A fitted model's guesses for materials that may not exist (not simulated directly).

At the ML-r²SCAN+rVV10 level, the Sn (100)/Si-terminated A15-structured V₃Si (111) interface (remark: this method failed a lab check) shows an adhesion energy W_ad (capped at twice the metal's surface energy) of 1.2 J/m^2.
At the ML-r²SCAN+rVV10 level, the Sb (0001)/C-terminated antiperovskite-structured Ti₃AlC (001) interface (remark: this method failed a lab check) shows an adhesion energy W_ad (capped at twice the metal's surface energy) of 0.6 J/m^2.